These calculated values have been blurred a little, so none is exact.

With the approximate r²SCAN functional, the (2+/0) defect level above the top of the valence band for As substituting for Si complexed with F in an interstitial position in zinc-blende SiGe (ordered alloy) (remark: As_Si–F_i(+2) can rearrange into a lower defect) works out to 0.4 eV.
For the (3+/2+) defect level above the top of the valence band of Zr substituting for La complexed with an O vacancy in A-La₂O₃, approximate HSE yields 4.09 eV.
What does approximate r²SCAN give for the (−/3−) defect level above the top of the valence band of Ge substituting for Al complexed with Li substituting for Al in 2H-AlN (remark: at or just beyond a band edge in HSE06)? about 4.84 eV.
The predicted (−/2−) defect level above the top of the valence band for Al substituting for Si complexed with Mg substituting for Si in beta-Si₃N₄, using approximate HSE, is 1.27 eV.
Here the (+/0) defect level above the top of the valence band for La substituting for Hf complexed with Y substituting for Hf in ferroelectric orthorhombic HfO₂ (remark: the host may rearrange around La_Hf–Y_Hf(+1)) is given by approximate PBE0 as 1.1 eV.
If you need the (−/2−) defect level above the top of the valence band for Na substituting for Ca complexed with a F vacancy in CaF₂ (Fm3̄m), approximate r²SCAN gives 8.4 eV.
